Surrogate-model predictions for real and hypothetical materials (not calculations)

ML-r2SCAN meta-GGA predicts that Th2Zr5Sn3Se3S (P-3m1) has an Im ε_inter at ħω = 2 eV of 15.9.
ML-r2SCAN meta-GGA gives tetragonal Hf6In8Pd3Zn16 (P4/mmm) a C_abs/V of a small sphere in water (700–1350 nm) of 4.06 μm²/μm³.
ML-r2SCAN meta-GGA predicts that zircon-type AsGdO4 has a zero-point energy (ZPE) of 71.4 meV/atom.
ML-r2SCAN shifted to the HSE06 gap predicts that orthorhombic OS (P2_12_12_1) has a direct-transition absorption onset at α = 1 × 10⁴ cm⁻¹ of 3.35 eV.
ML-r2SCAN+U shifted to the HSE06 gap gives MgFe2Co3Mo2O12 (C2/c) an Abbe number of 9.5.
ML-r2SCAN meta-GGA predicts that triclinic Al3BrNb6O24SnTl (P1) (at 300 kelvin) has a cutoff frequency for 50% of the phonon heat transport of 60.2 cm-1.
ML-r2SCAN meta-GGA gives monoclinic As3In2O12Rb3 (C2/c) an energy separation to the next conduction band of 1.55 eV.
ML-r2SCAN meta-GGA gives monoclinic CoF15Fr2SnY3 (C2) a density of 4.93 g/cm^3.